Estimates, from a fitted model

ML-estimated band gap [eV]:
BiS0.17Se0.83I: 1.31
SrLi2GeSe4 [I-42m]: 2.55
Te0.54Se0.46: 0.93
BiTbP2O8 [I4_1/amd]: 4.63
Cu2TlPS4: 2.28
lanthanum gallium bismuth oxide LaGa0.92Bi0.08O3: 4.14
indium gallium antimonide In0.58Ga0.42Sb: 0.34
Sn0.26Ca0.74Se: 1.80
S3I2: 2.13
Pt3B50C8: 2.28
barium iron nickel oxide BaFe4NiO8: 1.86
HoSr2SbO6: 4.09
AlN0.9P0.1 [P63mc]: 5.05
Zn0.03Cd0.97C2O4: 4.31
Li0.1Zn0.8Ge1.2Ga0.9N3: 3.18
PtAgPS2: 1.42
Ir2W3F18: 2.21
K3Al0.7Ga0.3F6: 9.36
La3InPtS8: 1.76
magnesium zinc sulfide Mg0.925Zn0.075S: 4.93
Ag2Cr2ZrSe2S4: 0.78
Al0.1B0.9Sb: 1.35
copper indium bromide CuInBr4: 2.83
Sb1.92Bi0.08Se3: 1.06
Na6AsS5Cl0.05I0.95 [Cc]: 2.53
In2Zn0.04Hg0.96Se4: 1.35
Fe4SiSe2O6: 1.75
As0.24GaSb0.76: 0.66
Nd3GeSe6F: 1.83
Tb4Ga0.95Al0.05SbS9: 2.23
WCo8P2O16: 2.87
CrCl2.03Br0.97: 1.96